Estimated by a model fitted to DFT

CaPtF$_{6}$(01$\bar{1}$2) covered by AuSn$_{4}$(001) by ML-predicted r²SCAN+rVV10 (remark: this method failed a lab check: work of separation) -> work of separation (WoS) 0.7 J m-2
Cu$_{3}$TaTe$_{4}$(100) covered by WO$_{3}$(001) by ML-predicted r²SCAN+rVV10 -> work of separation (WoS) 0.4 J m-2
I4/mcm Ta2Ni(110) on F-43m ZnTe(110) by ML-predicted r²SCAN+rVV10 (remark: this method failed a lab check: work of separation) -> work of separation (WoS) 2.2 J m-2
NbO(110) with a Pd(111) overlayer by ML-predicted r²SCAN+rVV10 (remark: this method has passed no lab check, and failed one on pairs that react) -> interfacial cleavage energy 3.6 J m-2
P63/mmc RhTe(10-11) on I41md NbAs(101) by ML-predicted r²SCAN+rVV10 -> work of separation (WoS) 2.3 J m-2
ZnPtF$_{6}$(01$\bar{1}$2) covered by ilmenite-type CaSnO$_{3}$(0001) by ML-predicted r²SCAN+rVV10 -> work of separation (WoS) 0.7 J m-2
MgF$_{2}$(100) covered by Pt$_{2}$Ge$_{3}$(100) by ML-predicted r²SCAN+rVV10 (remark: this method failed a lab check: work of separation) -> work of separation (WoS) 0.4 J m-2
Ce(111) on C(110) (diamond structure) by ML-predicted r²SCAN+rVV10 (remark: this method failed its lab check) -> interfacial cleavage energy 4.5 J m-2
SrSn(001) covered by ZrMo$_{2}$(111) by ML-predicted r²SCAN+rVV10 -> work of separation (WoS) 2.3 J m-2
zinc blende-type SiC(110) with a Sr(111) overlayer by ML-predicted r²SCAN+rVV10 (remark: this method failed its lab check) -> interfacial cleavage energy 2 J m-2
ZnGa$_{2}$O$_{4}$(111) covered by Al(111) by ML-predicted r²SCAN+rVV10 (remark: this method failed a lab check: work of separation) -> work of separation (WoS) 2.7 J m-2
Ta$_{2}$C(0001) covered by Ti(10$\bar{1}$1) by ML-predicted r²SCAN+rVV10 -> work of separation (WoS) 5.1 J m-2
Pm-3m NbIr3(100) on P63/mmc PdTe(10-10) by ML-predicted r²SCAN+rVV10 -> work of separation (WoS) 3.1 J m-2
Fm-3m Ag(100) on Pnma PtSi(011) by ML-predicted r²SCAN+rVV10 -> work of separation (WoS) 2.1 J m-2
Ba$_{2}$Nb$_{5}$O$_{9}$(001) covered by TaP(101) by ML-predicted r²SCAN+rVV10 -> work of separation (WoS) 1.8 J m-2
PrMg(100) covered by YSe(100) by ML-predicted r²SCAN+rVV10 -> work of separation (WoS) 1.4 J m-2
BaMg$_{2}$P$_{2}$(0001) covered by BaHBr(001) by ML-predicted r²SCAN+rVV10 -> work of separation (WoS) 0.3 J m-2
Dy(0001) covered by WSi$_{2}$(001) by ML-predicted r²SCAN+rVV10 -> work of separation (WoS) 3.9 J m-2
SrCaSi(001) covered by rhombohedral Al$_{2}$O$_{3}$(11$\bar{2}$3) by ML-predicted r²SCAN+rVV10 -> work of separation (WoS) 1.8 J m-2
In(101) covered by Nb$_{3}$S$_{4}$(11$\bar{2}$0) by ML-predicted r²SCAN+rVV10 -> work of separation (WoS) 0.9 J m-2
Ba$_{3}$SnO(111) covered by NbGe$_{2}$(0001) by ML-predicted r²SCAN+rVV10 -> work of separation (WoS) 1.7 J m-2
YAlO$_{3}$(001) with a Co(0001) overlayer by ML-predicted r²SCAN+rVV10 (remark: this method failed a lab check: a work of adhesion's change between two substrates) -> interfacial cleavage energy 1.6 J m-2
Hf$_{2}$N$_{2}$S(0001) covered by TiSe$_{2}$(0001) by ML-predicted r²SCAN+rVV10 (remark: this method failed a lab check: work of separation) -> work of separation (WoS) 0.7 J m-2
Ag$_{3}$PSe$_{4}$(010) covered by RhTe(10$\bar{1}$1) by ML-predicted r²SCAN+rVV10 (remark: this method failed a lab check: work of separation) -> work of separation (WoS) 0.9 J m-2
PtSi(011) covered by HfSi(001) by ML-predicted r²SCAN+rVV10 -> work of separation (WoS) 2.3 J m-2
P63/mmc Hf(0001) on P63/mmc ScTe(10-10) by ML-predicted r²SCAN+rVV10 -> work of separation (WoS) 1.5 J m-2
Pn-3m Ag2O(110) on P42/mnm SnO2(110) by ML-predicted r²SCAN+rVV10 -> work of separation (WoS) 1.1 J m-2
AlAs(111)B covered by La$_{3}$TaO$_{7}$(110) by ML-predicted r²SCAN+rVV10 -> work of separation (WoS) 2.2 J m-2
BeSe(111)A covered by Dy(10$\bar{1}$1) by ML-predicted r²SCAN+rVV10 (remark: this method failed a lab check: work of separation) -> work of separation (WoS) 2 J m-2
Fm-3m Cu(100) on I41/amd CaCrO4(101) by ML-predicted r²SCAN+rVV10 (remark: this method failed a lab check: work of separation) -> work of separation (WoS) 0.8 J m-2
P63/mmc C(0001) on Pm-3m Pd3Sn(111) by ML-predicted r²SCAN+rVV10 -> work of separation (WoS) 0.5 J m-2
TaS$_{2}$(0001) covered by TiN(100) by ML-predicted r²SCAN+rVV10 -> work of separation (WoS) 1.7 J m-2